# Machine-learning estimates

We ran ML-r2SCAN+rVV10 on R-3m CdCN2(11-20) on I4/mcm TlInTe2(211), fit 4 (remark: this method failed a lab check) and found that its ideal work of separation is 0.56 J m-2.
When Pa-3 MgSe2(110) on F-43m LiZnP(110) is calculated with ML-r2SCAN+rVV10 (remark: this method failed a lab check), the ideal work of separation is 0.98 J m-2.